Estimates, from a fitted model

Columns: ML-estimated electrical resistivity [μΩ cm]; ML-estimated volume per atom [Å³]; ML-estimated formation enthalpy [eV/atom]
HfCu is 28.8 16.91 -0.19
TaSnAs is 136 19.22 -0.32
Pt2P is 29.2 15.04 -0.44
IrMg is 7.9 15.03 -0.31
TaOSi3 is 66 14.39 -0.8
Bi5Pt12 is 110 18.23 -0.18
LiRe2O6 is 65 11.07 -1.8
Cr1.69Fe0.31As is 343 13.66 -0.24
Mg3N is 22.5 16.87 -0.48
Lu6CoTe2 is 157 24.9 -0.76
Ti0.04Zr0.96C1.007 is 49.3 13.13 -1.1
Zn2Sb0.9Ga0.1 is 59 22.0 -0.06
LuW2C2 is 51 13.11 -0.34
Rb(IrO3)2 is 318 14.37 -1.0
WGe is 97 15.15 -0.01
Mn7Si3 is 189 12.14 -0.32
FeSb is 265 17.70 -0.08
Yb5VPb3 is 124 27.7 -0.53
DyCu4Au is 28.4 14.84 -0.32
Y7S8 is 27.9 21.1 -2.3
Na1.5Cu0.3Mo6Se6 is 130 21.4 -0.64
Hf11Pd4In9 is 78 20.3 -0.50
Sc(ZnGe)2 is 43.8 17.52 -0.41
LaReP is 181 20.8 -0.9